Estimates for ideal, clean interfaces

Within ML-estimated r2SCAN+rVV10, Im-3m W(111) on P4/mbm Nb3B2(100) is found to have a work of separation of 5.6 J/m².